At the ML-r²SCAN+U and HSE06 level, orthorhombic manganese orthotitanate in Pbam, No. 55 shows an electronic dielectric constant of 5.01.
At the ML-DFT (r2SCAN) level, tetragonal ordered Hf0.875Ti0.125O2 in P-4m2, No. 115 shows an electronic dielectric constant of 4.89.
According to ML-HSE06, on the structure from r²SCAN+rVV10, monoclinic HfMoO2S2 in P21, No. 4 has a high-frequency dielectric constant (HSE06) of 7.90.
According to ML-DFT (r2SCAN), monoclinic NdBi3S6 in P21/m, No. 11 has a high-frequency dielectric constant ε∞ (r2SCAN) of 9.4.
According to ML-hybrid DFT (HSE06), monoclinic CaFe2NiF10 in P21/c, No. 14 has an electronic dielectric constant of 2.30.
At the ML-r²SCAN+U and HSE06 level, monoclinic NH5FeP3O10 in C2/c, No. 15 shows an electronic dielectric constant of 2.65.
At the ML-DFT (r2SCAN) level, AgH5C4IN3 in Cmc21 shows a high-frequency dielectric constant ε∞ (r2SCAN) of 3.27.
According to ML-DFT (r2SCAN), Gd4VO4Se4 in C2/m has a high-frequency dielectric constant ε∞ (r2SCAN) of 7.40.
According to ML-hybrid DFT (HSE06), monoclinic SrMgCdP2 in C2/m, No. 12 has an electronic dielectric constant of 7.79.
At the ML-DFT (r2SCAN) level, rhombohedral Na4Sc3AlS8 in R-3m, No. 166 shows a high-frequency dielectric constant ε∞ (r2SCAN) of 5.47.
According to ML-hybrid DFT (HSE06), triclinic MgNbO4 in P-1, No. 2 has an electronic dielectric constant of 3.56.
At the ML-hybrid DFT (HSE06) level, MgGa2SiO6 in Aem2 shows an electronic dielectric constant of 2.89.